{"compound": "Ca2Rh5GeSi2", "space_group": "P4/mbm, tetragonal", "method": "ML-r2SCAN meta-GGA", "predicted band-gap energy [eV]": 0.00}
{"compound": "1L Bi2Te3 in contact with Re (10-10)", "method": "ML-r2SCAN+rVV10 with HSE06 band edges", "remark": "this method failed a lab check", "electron injection barrier [eV]": -0.54}
{"compound": "P-1 In4Sn3O12(001) on I41/a BaWO4(001), fit 2", "method": "ML-r2SCAN+rVV10", "remark": "this method failed a lab check", "interface separation energy [J/m2]": 1.10}
{"compound": "YSi2Sn3Sb6Au18", "space_group": "P4/mmm", "system": "(111) surface", "method": "ML-r2SCAN meta-GGA", "work function φ [eV]": 4.60}
{"compound": "Ba6Mg2Sb2Te5", "space_group": "R-3m, rhombohedral", "system": "neutral vacant tellurium site, tellurium-rich environment", "method": "ML-r2SCAN+rVV10", "formation energy E_f [eV]": 4.52}
{"compound": "CoGaAlO4", "space_group": "P4_122, tetragonal", "method": "ML-r2SCAN and HSE06", "ε_s": 9.2}
{"compound": "Ti4GaN2", "space_group": "Cmcm", "method": "ML-r2SCAN meta-GGA", "shear modulus G [GPa]": 120}
{"compound": "Bi2CoAlO6", "space_group": "R3, rhombohedral", "method": "ML-r2SCAN+U", "formation enthalpy [eV/atom]": -1.81}